Estimates for ideal, clean interfaces

| Crystal | Functional | Remark | Interface separation energy [J/m²] |
|---|---|---|---|
| P21/m TaS3(10-2) on Pnma NiSi(001) | estimated r2SCAN+rVV10 | - | 1.35 |
| monoclinic Al2O3 (100) covered by YGe3 (001) | estimated r2SCAN+rVV10 | this method failed a lab check: work of separation | 0.5 |